ML-r2SCAN+rVV10 gives Rb2HgGeCl6 (No. 15) an energy separation ΔE to the next valence band of 0.835 eV.